# A fitted model's guesses for known or invented materials

Calculations on CaFe₂F₆ (C2/m) with ML-HSE06 yield an ε_inf of 2.14.
Calculations on Ba(PF6)Cl (R3m) with ML-r²SCAN yield a r2SCAN-calculated ε_inf of 2.17.
With ML-HSE06, we obtain for Ca₃SbBO₃ (P6₃/mmc) an ε_inf of 4.83.
Calculations on La₄Al₁₂V₈Se₁₁O₃₃ (P-1) with ML-HSE06 yield an ε_inf of 4.74.